Approximate values from a learned model for possibly hypothetical materials (not calculations):

## monoclinic KTaB2O6 (space group Cc)
ML-r²SCAN results
electron density of states mass: 1.49 m_e

## tetragonal SrCuPS4 (space group I-4)
ML-r2SCAN+rVV10 results
electron density of states mass: 6.0 m_e

## K2FePdO4 (space group Amm2)
ML-r2SCAN+U results
electron density of states mass: 8.6 m_e

## monoclinic K2ZrTe3 (space group C2/m)
ML-r2SCAN+rVV10 results
electron density of states mass: 2.49 m_e

## C9H20Br2N2O5Ti (space group P-1)
ML-r2SCAN+rVV10 results
electron density of states mass: 21.3 m_e

## LiHBrCl (space group Cm)
ML-r2SCAN+rVV10 results
electron density of states mass: 0.46 m_e

## orthorhombic Fe(CS3)(SH) (space group P212121)
ML-r²SCAN results
electron density of states mass: 6.5 m_e

## tetragonal BaLa2F8 (space group P4/mmm)
ML-r²SCAN results
electron density of states mass: 7.8 m_e